Surrogate-model predictions

Vanadium in an interstitial position adjacent to a missing O atom in hafnia in Pca21 was studied in estimated HSE06 hybrid DFT (remark: shallow levels aren't counted), where its (0/+1) CTL above the VBM equals 4.3 eV.
Within ML-estimated HSE06 hybrid DFT, a nearest-neighbor H_i–Nb_Si pair in low quartz (silica) (remark: shallow levels aren't counted) is found to have a (-2/-1) CTL above the VBM of 7.42 eV.
Fe on Al's site next to a vacancy of Al in wurtzite AlN in P63mc was studied in surrogate HSE06 hybrid DFT (remark: shallow levels aren't counted), where its (-1/0) CTL above the VBM equals 1.92 eV.